compound, symmetry, theory, ρλ along the worst axis [×10⁻¹⁶ Ω m²]
HfScPt8Rh8, R3m, ML-r2SCAN, 12.6
Mg3Zn4In3Ag4Rh4, #8, ML-r2SCAN, 19.3
Y2SiP2Ir28Ru6, #62, ML-r2SCAN, 28.9
Sc2Ir4In3, #156, ML-r2SCAN, 29.6